Surrogate-model predictions

{"formula": "α-Al2O3", "sg": "R-3c", "case": "Hf_Al-S_O pair", "xc": "surrogate HSE06", "remark": "shallow levels aren't counted", "+2/+1 level below the conduction band minimum [eV]": 6.82}